crystal & space group & system & method & remark & result \\
\hline
Ca3Fe2MoO9 & Pc & at 300 K & ML-r2SCAN+U & - & lattice contribution to thermal conductivity in the isotopically pure limit 2.8 W/m-K \\
CsCeAgSe$_3$ & C2/m & - & ML-r2SCAN+rVV10 & - & estimated bandgap 0.6 eV \\
CsSr(SeCN)$_3$ & P2$_1$/c & - & ML-r2SCAN & - & electron band mass 2.1 m₀ \\
WAs$_2$Se & P-1 & - & ML-r2SCAN & - & heat of formation -0.2 eV/atom \\
Y$_2$SrTe$_4$ & C2/m & substitutional magnesium on the yttrium site (Mg$_\text{Y}$) & ML-r2SCAN+rVV10 with HSE06 band edges & further charges may be stable & acceptor level (0/−1) above E$_v$ 0.2 eV \\
YOsPO (1 0 3) surface & P4/nmm & - & ML-PBEsol & - & surface energy σ 1.5 J/m² \\
K$_6$Lu$_2$Si$_2$Sn$_3$O$_{11}$ & C2/c & - & ML-HSE06 & - & high-frequency relative permittivity 3.6 \\
tetragonal Cs$_2$HgO$_2$(001)/tetragonal Sr$_4$P$_2$O(101), lattice match 3 & - & - & ML-r2SCAN+rVV10 with HSE06 band edges & - & ΔE$_v$ (Cs$_2$HgO$_2$ relative to Sr$_4$P$_2$O) -2.4 eV \\
Cs$_2$ZnBr$_4$ & Pnma & - & ML-r2SCAN+rVV10 & - & heat of formation -1.7 eV/atom \\
VMo3Ir9Pd3 & R-3m & (0001) surface & ML-r2SCAN & - & surface energy σ 1.6 J/m² \\
S solute in hcp Co at 500 K & - & - & ML-r2SCAN & - & ΔG$_{seg}$ at grain boundaries -1.0 eV \\
Li$_5$AgP$_4$N$_6$O$_5$ & P-1 & - & ML-HSE06 & - & high-frequency relative permittivity 3.2 \\
Li2Se & I4/m & - & ML-r2SCAN & - & K$_0$ 32 GPa \\
CuAl3As2Se2 & P-4m2 & Mg on Cu's site & ML-HSE06 & further charges may be stable & donor level (+1/0) above E$_v$ 1.9 eV \\
Li$_8$PdO$_6$ & R-3 & - & ML-HSE06 & - & estimated bandgap 3.6 eV \\
La$_3$CI$_5$ & P-1 & - & ML-r2SCAN and r2SCAN+rVV10 & - & total (electronic + ionic) dielectric constant 13 \\
junction between PbTi$_{0.25}$Zr$_{0.75}$O$_3$ and BiIn$_{0.75}$Sc$_{0.25}$O$_3$, (001) orientation, at the in-plane lattice constant of LaAl$_{0.75}$Ga$_{0.25}$O$_3$ & - & - & an ML model of a dielectric-dependent hybrid + SOC & this method failed a lab check & ΔE$_c$ (BiSc$_{0.25}$In$_{0.75}$O$_3$ relative to PbZr$_{0.75}$Ti$_{0.25}$O$_3$) 0.6 eV \\
TaCO$_4$ & Immm & - & ML-r2SCAN+rVV10 & - & heat of formation -2.2 eV/atom \\
trigonal CaMg$_2$As$_2$(10-11) on cubic cesium fluoride (100) & - & - & ML-r2SCAN+rVV10 & this method failed a lab check & ideal work of separation 0.6 J/m² \\
bilayer Nb4Ga2PdSe12 & - & - & ML-r2SCAN+rVV10 & this method failed a lab check & W$_{sep}$ 0.33 J/m² \\
Pnnm PtGe2(110) on Pnma Zr3N4(100) & - & - & ML-r2SCAN+rVV10 with HSE06 band edges & this method failed a lab check & n-type Schottky barrier 0.2 eV \\
calcium oxide (001)–calcium(111) interface & - & - & ML-r2SCAN+rVV10 with HSE06 band edges & - & n-type Schottky barrier 1.3 eV \\
Cs$_{11}$TiCu$_3$Pb$_6$F$_{33}$ & C2/m & - & ML-G0W0 with spin-orbit coupling & - & estimated bandgap 4.0 eV \\
Cr$_2$CoNi (0 3 1) surface & Pmmm & - & ML-r2SCAN & - & E$_{vac}$ − E$_F$ 4.6 eV \\